To the reader: each result here is what a machine-learned model estimates the named functional would give, not a calculation or measurement. Some random noise has been added.

Density functional theory with ML-predicted HSE06 puts the defect-defect binding energy for wurtzite BeO containing Zn on the Be sublattice and one Ni atom in an interstitial position as nearest neighbours (remark: all defects neutral) at 1.0 eV.
The best-site segregation energy (interface minus semiconductor interior) obtained with ML-predicted r2SCAN for an interface between LaC2 and Si(001) containing a single C interstitial (remark: an idealized interface) is -3.4 eV.
Property: work of adhesion (energy per area to part the interface into relaxed surfaces, leaving the impurity where the energy is lower); system: Sb(0001)/LaPO4(010) (monazite structure) with 7.0 atoms of C per square nanometre between film and substrate (remark: this method failed a lab check: a work of adhesion's change between two substrates); ML-predicted r2SCAN+rVV10 value: about 0.1 J/m2.
The ML-predicted r2SCAN functional places the film-substrate work of separation (including relaxation, with the impurity remaining on the surface where it is more stable) for the In(101)/tetragonal zirconia-type ZrO2(001) interface after the addition of 4.8 atoms of B per square nanometre (remark: not checked against measurements) at 0.15 J/m2.
Within the ML-predicted HSE06 approximation, the vacancy-dopant cluster binding energy (amount by which the neutral cluster lies below all its isolated neutral parts) for a vacancy decorated with two In and two P on adjacent substitutional sites in Ge takes the value 5.01 eV.
ML-predicted r2SCAN puts the solute segregation energy (energy with the dopant at its preferred interface site less that with it in the semiconductor) for the Na (bcc)/Ge(110) interface with S on the Ge sublattice (remark: an idealized interface) at about -4.35 eV.
If ML-predicted HSE06 is used for the nearest-neighbour pair of the Pt interstitial and Cu at a site normally held by Mg in MgO (remark: all defects neutral), the resulting defect-pair binding energy is 5.3 eV.
[ML-predicted HSE06] The pair binding energy (neutral charge states, negative if unbound) for Be on the Ge sublattice and interstitial Ta side by side in Ge (Fd-3m) is 1.7 eV.
[ML-predicted r2SCAN] The relaxed work of separation (cost per unit area of detaching the film, with the impurity on the more favourable face) for Cu(001)/V-ended V2AlC(0001) (211 MAX structure) with Cl at 0.38 monolayer coverage between film and substrate (remark: not checked against measurements) is 0.3 J/m².
The entry for a single Mg4V defect in silicon after capturing an extra Co atom between lattice sites (remark: all defects neutral) records the ML-predicted HSE06 incremental interstitial binding energy as 2.2 eV.
For the Cu(111)-on-rock salt-type LiF(110) interface carrying C impurities at 7.2e14 cm⁻² (remark: not checked against measurements), ML-predicted r2SCAN gives the relaxed film-substrate work of separation as about 0.03 J/m².
This section concerns an extra B atom between lattice sites adjacent to Li at a site normally held by Hf in polar orthorhombic HfO2, whose pair stabilization energy (energy saved by combining two neutral defects into a neutral complex) in ML-predicted HSE06 is 7.59 eV.
